crystal  symmetry  functional  atomisation energy per atom including spin-orbit effects [eV per atom]
Mg8In5GaBi8  R-3, no. 148  ML-r²SCAN+rVV10  2.2
NiPt4Cu5  P-1, no. 2  ML-r2SCAN  4.6
B2Fe4Mo  P1, no. 1  ML-r2SCAN  5.3
Ba8Ni3Ag4Bi16Pt9  P3, no. 143  ML-r2SCAN  3.5
PrRuSn  Pnma, no. 62  ML-r2SCAN  4.9
Ra8Bi10O27  R-3, no. 148  ML-r2SCAN  4.0
Hf2VCoPt2Al2  P-4m2, no. 115  ML-r2SCAN  5.7
MgSi6In  R3m, no. 160  ML-r2SCAN  3.9
MgTiCa2Cu2  I-42d, no. 122  ML-r2SCAN  3.1
Ba4In2O2Se5  P4/mbm  ML-r²SCAN+rVV10  4.5
Hf3Al  Cmcm, no. 63  ML-r2SCAN  5.6
ZnHfRu2Al2  I-42d, no. 122  ML-r2SCAN  5.1
La2SnSi  Amm2, no. 38  ML-r2SCAN  4.7
PdGeTe  Pca2_1, no. 29  ML-r2SCAN  3.6
Yb6Er3Fe2Rh  P21/c  ML-r2SCAN  3.5
C10H10AuN2O2Pb8  P2_1/c, no. 14  ML-r²SCAN+rVV10  4.3
Al4SiO8  P-1, no. 2  ML-r2SCAN  6.4
Sc6Rh7Al16  Fm-3m  ML-r2SCAN  5.0
Ru4PtAu  P4/mmm  ML-r2SCAN  5.4
CaAu8Ga4  I4/mmm, no. 139  ML-r2SCAN  3.5
SrLaSi  Cmcm, no. 63  ML-r2SCAN  3.9
Ca16Al12Si  Cm  ML-r2SCAN  3.1
AlGa4Co3Ni3Ge  Pmma, no. 51  ML-r2SCAN  4.1
Cs5BaI3Cl3  C2/m, no. 12  ML-r²SCAN+rVV10  3.1